Estimates for ideal, clean interfaces

cubic TbHg(100) on a rhombohedral RbHoSe$_2$(10$\bar{1}$4) substrate by surrogate r²SCAN+rVV10 (remark: this method failed a lab check: work of separation) -> work of separation 1.31 J m-2
tetragonal Sn(101) on a tetragonal Ta$_4$N$_5$(100) substrate by surrogate r²SCAN+rVV10 -> work of separation 1.74 J m-2
R-3m RbLaS2(0001) covered by F-43m CdSe(110) by surrogate r²SCAN+rVV10 -> work of separation 0.21 J m-2
Pd(111) on HfO2(001) (tetragonal zirconia structure) by surrogate r²SCAN+rVV10 (remark: this method failed a lab check: a work of adhesion's change between two substrates) -> work of separation 1.32 J m-2
cubic BaZrO$_3$(100) on a zircon-type ZrSiO$_4$(100) substrate by surrogate r²SCAN+rVV10 -> work of separation 1.01 J m-2
monoclinic CuAl(001) on a rock-salt GdSb(100) substrate by surrogate r²SCAN+rVV10 -> work of separation 1.7 J m-2
cubic Ni$_3$Ge(111) on a cubic DyH$_2$(111) substrate by surrogate r²SCAN+rVV10 -> work of separation 2.37 J m-2
cubic RuAl(111) on a cubic YB$_6$(111) substrate by surrogate r²SCAN+rVV10 -> work of separation 3.65 J m-2